At the ML-DFT-r2SCAN level, Sc₄Al₃Ni (space group P4/mmm, no. 123) shows a plasma frequency of 3.42 eV. At the ML-r2SCAN+rVV10 level, Ti₂PS₂ (space group R3̄m, no. 166) shows a plasma frequency of 3.44 eV. At the ML-DFT-r2SCAN level, Y₅ScSn₆ (space group C2/m, no. 12) shows a plasma frequency of 3.00 eV. At the ML-DFT-r2SCAN level, HoNi₂Zr₂ (space group I4/mmm, no. 139) shows a plasma frequency of 4.06 eV. At the ML-DFT-r2SCAN level, Ca₂Pt₄ZnAs₃ (space group P4̄m2, no. 115) shows a plasma frequency of 4.10 eV. At the ML-DFT-r2SCAN level, La₂Co₃Al₅ (space group P4/mmm, no. 123) shows a plasma frequency of 2.14 eV. According to ML-DFT-r2SCAN, Al₃Ga₃CuTcAu₂ (space group P2₁2₁2₁, no. 19) has a plasma frequency of 3.21 eV. At the ML-DFT-r2SCAN level, GdTh₃Si₄Bi₂ (space group Pbam, no. 55) shows a plasma frequency of 2.67 eV. At the ML-r2SCAN+rVV10, from the Fermi surface level, In₂Ga₃Bi₂ (space group C2/m, no. 12) shows a mean plasma frequency of 6.00 eV. According to ML-DFT-r2SCAN, Ti6CuP2 (space group P-62m) has a plasma frequency of 2.73 eV. At the ML-DFT-r2SCAN level, Mn₃V₁₈In₃ReAs₇ (space group Pm3̄, no. 200) shows a plasma frequency of 1.64 eV. At the ML-DFT-r2SCAN level, ScPd₃Mg₂ (space group P3̄m1, no. 164) shows a plasma frequency of 5.59 eV. At the ML-DFT-r2SCAN level, ScMgAg4Ga2 (space group P4/mmm) shows a plasma frequency of 5.49 eV. At the ML-DFT-r2SCAN level, TiPt2P2 (space group Pmmm) shows a plasma frequency of 3.40 eV. At the ML-DFT-r2SCAN level, V11Al (space group Immm) shows a plasma frequency of 3.29 eV. According to ML-DFT-r2SCAN, Sc₃HfCo₈ (space group R3m, no. 160) has a plasma frequency of 3.13 eV. At the ML-DFT-r2SCAN level, Au₂Ga₁₃ (space group P1̄, no. 2) shows a plasma frequency of 5.85 eV. At the ML-DFT-r2SCAN level, Sc₃Ga₄Fe₂Ni₁₄ (space group Cmce, no. 64) shows a plasma frequency of 2.51 eV. According to ML-DFT-r2SCAN, BaMgAg₄ (space group I4/m, no. 87) has a plasma frequency of 4.27 eV. According to ML-DFT-r2SCAN, NiPt₃B (space group C2/m, no. 12) has a plasma frequency of 4.93 eV. At the ML-DFT-r2SCAN level, Ba₂Au₄AlAs₃ (space group P4̄m2, no. 115) shows a plasma frequency of 3.54 eV. According to ML-r2SCAN+rVV10, BiSb (space group Imm2, no. 44) has a plasma frequency of 1.27 eV. According to ML-DFT-r2SCAN, Co3B2POsPt4 (space group P-1) has a plasma frequency of 2.90 eV. According to ML-r2SCAN+rVV10, SrLaSe₂ (space group R3̄m, no. 166) has a plasma frequency of 3.80 eV.